ML-r2SCAN meta-GGA gives BaYbGe4N7 (P63mc) a ΔE_f of -0.62 eV per atom. ML-r2SCAN meta-GGA predicts that Cr11 Ni1 S16 (P6_322, #182) has an unscreened plasma frequency of 0.90 eV. ML-r²SCAN+rVV10 with HSE06 band edges gives Se on S's site in SrAl2S4 (I-4) (in the growth that favours it most) (remark: further charges may be stable) a ΔH_f (E_F = E_VBM + E_g/2) of 0.23 eV. ML-r²SCAN+rVV10 gives Ge1 Si2 Te5 (C2/m, #12) a ΔE_f of -0.02 eV per atom. ML-r2SCAN meta-GGA predicts that Ge1 O6 Pu2(013) surface (Pmma, #51) has a chlorine adsorption energy calculated with the r²SCAN functional of -0.31 eV. ML-r2SCAN meta-GGA predicts that amorphous lanthanum silicon strontium oxide (La0.42Si0.32Sr0.26O1.53) (remark: a learned potential made the glass) has an estimated bandgap with tail states of 4.18 eV. ML-r2SCAN meta-GGA predicts that Al1 Fe1 Y1(100) surface (Amm2, #38) has a vacuum work function of 3.42 eV. ML-r2SCAN meta-GGA gives a dilute La solute in Au (Fm-3m) a solution energy E_sol (elemental solute reference) of -2.16 eV. ML-HSE06 hybrid DFT predicts that Cd1 Pr2 Se4 (Imma, #74) (remark: 4f levels left out) has an estimated E_g of 1.72 eV. ML-HSE06+SOC predicts that AlSb/Hg0.5Cd0.5Se on GaSb(001) (remark: this method failed a lab check) has a ΔE_c (second layer relative to the first layer) of -1.58 eV. ML-r²SCAN+rVV10 gives Cd2 Cu1 Mg1 S4 (R-3m, #166) an estimated E_g of 0.00 eV. ML-r²SCAN+rVV10 gives K2 Np1 Se4 Sn1 (P2/m, #10) (remark: without LO-TO splitting) a top zone-centre optical mode of 200 cm⁻¹. ML-r2SCAN meta-GGA gives the (100) surface of HfTiTb2 (I41/amd) a surface energy γ of 1.15 J/m^2. ML-r²SCAN+rVV10 gives a film of LiNbO2(0001) (P6_3/mmc) on La2Pd2O5(100) (P4_2/m) (remark: this method failed a lab check) a work of interfacial separation of 1.62 J/m^2. ML-r2SCAN meta-GGA predicts that Ga2 Pt9 Sb1 (Cmcm, #63) has an unscreened plasma frequency of 2.72 eV. ML-r²SCAN+rVV10 predicts that K4P2O6·4H2O (P2_1/c, #14) has a hole eff. mass of 19.3 m_e. ML-r²SCAN+rVV10 gives amorphous Te42S30Si28 (remark: a learned potential made the glass) a density ρ of 3.56 g/cc. ML-r2SCAN meta-GGA gives Hf1 Mg1 N4 Zr2 (P6/mmm, #191) an electrical resistivity at 300 K of 43.0 μΩ·cm. ML-r2SCAN meta-GGA gives Zn5BeGa2Al10O24 (C2) a high-frequency dielectric constant ε_∞ (r2SCAN) of 3.29. ML-r²SCAN with HSE06 band edges predicts that Cl vacancy in Fr12BaMg11H6Cl30 (Cmce) (remark: further charges may be stable) has an acceptor ionization energy (0/-1) of 4.59 eV. ML-HSE06 hybrid DFT gives Ba2 Mn1 O7 Si2(100) surface (P-42_1m, #113) (from the bulk band edges) an ionization energy of 5.95 eV. ML-r²SCAN+rVV10 gives Ag1 Ba1 Sc1 Te3 (Fm-3m, #225) a bulk modulus of 44.8 GPa. ML-r2SCAN meta-GGA predicts that B2 Ba1 Ge2 O8(101) surface (Pnma, #62) (from the bulk band edges) has an ionization energy of 6.90 eV. ML-HSE06 hybrid DFT gives a vanadium-on-Pr antisite defect in tetragonal PrVO4 (I4_1/amd, #141) (remark: further charges may be stable; 4f levels left out) an acceptor ionization energy (0/-1) of 3.47 eV.